Surrogate-model predictions

{"formula": "cubic diamond (C)", "case": "oxygen at a substitutional site paired with the nickel interstitial", "xc": "ML-HSE06", "association energy (isolated defects minus complex) for Fermi energy at the valence band edge [eV]": 0.16}
{"formula": "wurtzite GaN", "sg": "#186", "case": "silver substitutional on gallium paired with a hafnium substitutional on gallium", "xc": "ML-predicted HSE06", "association energy (isolated defects minus complex) for Fermi energy at the conduction band edge [eV]": 1.07}
{"formula": "wurtzite AlN", "case": "carbon substitutional on nitrogen paired with a manganese substitutional on aluminum", "xc": "ML-HSE06", "association energy (isolated defects minus complex) for (C_N-Mn_Al) (q = -1) formed from C_N (q = -1) + Mn_Al (q = 0) [eV]": 0.71}
{"formula": "beta-Ga2O3", "sg": "#12", "case": "fluorine substitutional on oxygen paired with a sodium substitutional on gallium", "xc": "ML-predicted HSE06", "association energy (isolated defects minus complex) for (F_O-Na_Ga) (q = -1) formed from F_O (q = +1) + Na_Ga (q = -2) [eV]": 1.59}
{"formula": "wurtzite ZnO", "case": "vacancy on the zinc sublattice paired with the copper interstitial", "xc": "ML-estimated HSE06", "association energy (isolated defects minus complex) for Fermi energy at mid-gap [eV]": 3.29}
{"formula": "bixbyite In2O3", "sg": "#206", "case": "tin substitutional on indium paired with the nickel interstitial", "xc": "ML-estimated HSE06", "association energy (isolated defects minus complex) for (Sn_In-Ni_i) (q = +2) formed from Sn_In (q = +1) + Ni_i (q = +1) [eV]": -0.47}
{"formula": "rutile GeO2", "sg": "#136", "case": "fluorine substitutional on oxygen paired with the copper interstitial", "xc": "surrogate HSE06", "association energy (isolated defects minus complex) for (F_O-Cu_i) (q = +2) formed from F_O (q = +1) + Cu_i (q = +1) [eV]": -0.16}
{"formula": "CaF2", "sg": "#225", "case": "nitrogen substitutional on fluorine paired with a vacancy on the calcium sublattice", "xc": "ML-estimated HSE06", "association energy (isolated defects minus complex) for Fermi energy at mid-gap [eV]": -0.5}
{"formula": "alpha-quartz SiO2", "sg": "#154", "case": "nitrogen substitutional on oxygen paired with an oxygen interstitial", "xc": "surrogate HSE06", "association energy (isolated defects minus complex) for Fermi energy at the valence band edge [eV]": 1.85}
{"formula": "4H-SiC", "sg": "P63mc", "case": "Be on Si's site next to interstitial Li", "xc": "ML-estimated HSE06", "association energy (isolated defects minus complex) for Fermi energy at the valence band edge [eV]": 1.11}
{"formula": "β-Si3N4", "sg": "P63/m", "case": "Sb on Si's site next to Zn on Si's site", "xc": "ML-HSE06", "association energy (isolated defects minus complex) for Fermi energy at the valence band edge [eV]": 0.33}
{"formula": "corundum (Al2O3)", "case": "boron substitutional on aluminum paired with a rhenium substitutional on aluminum", "xc": "ML-estimated HSE06", "association energy (isolated defects minus complex) for neutral pair from neutral constituents [eV]": 0.59}
{"formula": "zircon-type ZrSiO4", "case": "tin substitutional on zirconium paired with the cobalt interstitial", "xc": "surrogate HSE06", "association energy (isolated defects minus complex) for (Sn_Zr-Co_i) (q = -2) formed from Sn_Zr (q = -2) + Co_i (q = 0) [eV]": 0.86}
{"formula": "diamond cubic Si", "sg": "Fd-3m", "case": "Sb on Si's site next to interstitial Co", "xc": "ML-HSE06", "association energy (isolated defects minus complex) for (Sb_Si-Co_i) (q = +2) formed from Sb_Si (q = +1) + Co_i (q = +1) [eV]": -0.46}
{"formula": "rutile SnO2", "case": "silicon substitutional on tin paired with a vacancy on the oxygen sublattice", "xc": "surrogate HSE06", "association energy (isolated defects minus complex) for (Si_Sn-V_O) (q = 0) formed from Si_Sn (q = 0) + V_O (q = 0) [eV]": 0.13}
{"formula": "InGaZnO4", "sg": "#10", "case": "iron substitutional on zinc paired with a tungsten substitutional on indium, an ordered alloy", "xc": "ML-HSE06", "association energy (isolated defects minus complex) for neutral pair from neutral constituents [eV]": 0.08}
{"formula": "m-ZrO2", "case": "titanium substitutional on zirconium paired with the vanadium interstitial", "xc": "ML-estimated HSE06", "association energy (isolated defects minus complex) for neutral pair from neutral constituents [eV]": 1.17}
{"formula": "tetragonal SrTiO3", "case": "aluminum substitutional on strontium paired with a cadmium substitutional on strontium", "xc": "estimated HSE06", "association energy (isolated defects minus complex) for (Al_Sr-Cd_Sr) (q = +1) formed from Al_Sr (q = +1) + Cd_Sr (q = 0) [eV]": 0.04}
{"formula": "monoclinic HfO2", "sg": "P21/c", "case": "Al on Hf's site next to interstitial Be", "xc": "ML-predicted HSE06", "association energy (isolated defects minus complex) for Fermi level at the host's own trapped hole's level [eV]": 0.41}
{"formula": "zinc blende InP", "sg": "#216", "case": "copper substitutional on indium paired with a potassium substitutional on indium", "xc": "ML-estimated HSE06", "association energy (isolated defects minus complex) for (Cu_In-K_In) (q = +1) formed from Cu_In (q = 0) + K_In (q = 0) + h⁺ [eV]": 1.08}
{"formula": "zinc blende SiGe", "case": "silver substitutional on germanium paired with an arsenic substitutional on silicon, an ordered alloy", "xc": "ML-predicted HSE06", "association energy (isolated defects minus complex) for (Ag_Ge-As_Si) (q = +1) formed from Ag_Ge (q = 0) + As_Si (q = +1) [eV]": 0.52}
{"formula": "zinc-blende AlAs", "sg": "F-43m", "case": "vacancy of As next to interstitial F", "xc": "surrogate HSE06", "association energy (isolated defects minus complex) for neutral pair from neutral constituents [eV]": 2.89}
{"formula": "HfZrO4", "sg": "#7", "case": "gallium substitutional on hafnium paired with a germanium substitutional on zirconium, an ordered alloy", "xc": "estimated HSE06", "association energy (isolated defects minus complex) for neutral pair from neutral constituents [eV]": 0.39}
{"formula": "tungstenite (WS2)", "sg": "#194", "case": "selenium substitutional on sulfur paired with the nickel interstitial", "xc": "ML-predicted HSE06", "association energy (isolated defects minus complex) for (Se_S-Ni_i) (q = 0) formed from Se_S (q = 0) + Ni_i (q = 0) [eV]": -0.03}
{"formula": "alpha-Ge", "case": "tin at a substitutional site paired with the sodium interstitial", "xc": "surrogate HSE06", "association energy (isolated defects minus complex) for (Sn_Ge-Na_i) (q = +1) formed from Sn_Ge (q = 0) + Na_i (q = +1) [eV]": 0.04}
{"formula": "zinc-blende GaAs", "sg": "F-43m", "case": "Ge on Ga's site next to Y on Ga's site", "xc": "ML-HSE06", "association energy (isolated defects minus complex) for (Ge_Ga-Y_Ga) (q = +1) formed from Ge_Ga (q = +1) + Y_Ga (q = 0) [eV]": 0.03}
{"formula": "h-BN", "sg": "P63/mmc", "case": "Al on B's site next to Re on B's site", "xc": "ML-estimated HSE06", "association energy (isolated defects minus complex) for Fermi energy at mid-gap [eV]": 0.44}
{"formula": "2H-MoS2", "case": "silicon substitutional on sulfur paired with a tungsten substitutional on molybdenum", "xc": "estimated HSE06", "association energy (isolated defects minus complex) for Fermi energy at mid-gap [eV]": 0.08}
{"formula": "cubic CeO2", "case": "tantalum substitutional on cerium paired with the iron interstitial", "xc": "ML-HSE06", "association energy (isolated defects minus complex) for (Ta_Ce-Fe_i) (q = 0) formed from Ta_Ce (q = 0) + Fe_i (q = 0) [eV]": 0.77}